Likewise, C2/m YbTiClO$_3$ possesses an ML-estimated static dielectric constant of 15.0. Likewise, Sc$_2$NiWF$_{12}$ possesses an ML-estimated static dielectric constant of 4.75. Likewise, Ca$_{0.22}$Ba$_{1.78}$Sm$_2$Fe$_4$O$_{11}$ possesses an ML-estimated static dielectric constant of 35.4. Likewise, Te0.6O0.4 possesses an ML-estimated static dielectric constant of 32.3. Likewise, Yb3MoCl3O6 possesses an ML-estimated static dielectric constant of 13.2. Likewise, YNdO$_3$ possesses an ML-estimated static dielectric constant of 16.0.